Predictions of a model fitted to DFT for possibly hypothetical materials (not first-principles results).

AlK₃O₃ (P2₁/c)
functional: ML-hybrid DFT (HSE06)
predicted Eg: 4.56 eV

double perovskite TaInBa₂O₆
functional: ML-QSGW
predicted Eg: 7.59 eV

TlRb₆CsCl₁₆ (P3̄m1)
functional: ML-hybrid DFT (HSE06)
predicted Eg: 2.21 eV

AsTe₆F₃ (R3̄c)
functional: ML-HSE06+D3
predicted Eg: 1.09 eV

Cu₂PtIr (R3̄m)
functional: ML-hybrid DFT (HSE06)
predicted Eg: 0.00 eV

Mg9Be5Ge3Te16Se (R3m)
functional: ML-hybrid DFT (HSE06)
predicted Eg: 1.51 eV

CoFeLa (Imma)
functional: ML-hybrid DFT (HSE06)
predicted Eg: 0.00 eV

RbPF₆ (Fm3̄m)
functional: ML-GW (G₀W₀@r2SCAN)
predicted Eg: 11.26 eV

Ru₂Fe₂Lu₃O₁₂ (P1)
functional: ML-GW (G₀W₀@HSE06)
predicted Eg: 1.36 eV

InSnSe3 (R-3)
functional: ML-hybrid DFT (HSE06)
predicted Eg: 0.76 eV

Li₂Sr₃RbCl₉ (Cm)
functional: ML-hybrid DFT (HSE06)
predicted Eg: 6.52 eV

GaSb₁₅Br₄₈ (Cm)
functional: ML-HSE06+D3
predicted Eg: 3.12 eV

TiO₇N₂ (P2₁)
functional: ML-hybrid DFT (HSE06)
predicted Eg: 4.10 eV

AgNa₂Rb₃F₉ (C2/m)
functional: ML-hybrid DFT (HSE06)
predicted Eg: 1.37 eV

HgMgTeS (P3m1)
functional: ML-hybrid DFT (HSE06)
predicted Eg: 0.79 eV

Pb₈Sn₆O₂₁ (P1)
functional: ML-hybrid DFT (HSE06)
predicted Eg: 2.25 eV